Q: What does ML-r2SCAN meta-GGA give for amorphous Nb73Ni27 (remark: a learned potential made the glass; the modulus is about 15% above a fully relaxed glass's)?
A: The Young's modulus (Y) is 117 GPa.

Q: What does ML-r2SCAN meta-GGA give for amorphous SiO2/HfO2 with a mixed-oxide dipole layer (75% V, 25% Gd) (remark: a learned potential made the glass; this method failed a lab check; the HfO2 is largely crystalline)?
A: The Vth shift is -0.24 V.

Q: What does ML-r2SCAN+rVV10 give for BeBa4Se5(110) in #82 (from the bulk band edges)?
A: The valence band maximum below the vacuum level is 4.6 eV.

Q: What does ML-r2SCAN+U give for TlAl7Cr7GeSb8O48 in Cmm2?
A: The electron effective mass is 7 m_0.

Q: What does ML-DD-r2SCANH with spin-orbit coupling give for ordered Cu3Ta0.5Nb0.5S4 in #115?
A: The predicted electronic band gap is 2.9 eV.

Task: estimate the ML-r2SCAN on a learned potential's paths result for Zr migration by the interstitial mechanism in Zr in P63/mmc (path: the easiest).
Answer: diffusion barrier 0.3 eV

Task: estimate the ML model of a dielectric-dependent hybrid + spin-orbit coupling result for the junction between SrHf0.25Ti0.75O3 and LaAl0.5Sc0.5O3, (001) orientation, at the in-plane lattice constant of K0.5Ag0.5NbO3 (remark: this method failed a lab check).
Answer: conduction-band offset (LaAl0.5Sc0.5O3 minus SrHf0.25Ti0.75O3) 2.6 eV

Task: estimate the ML-HSE06 hybrid DFT result for ordered NaSe1.5S0.5 in #6.
Answer: optical dielectric constant 5.4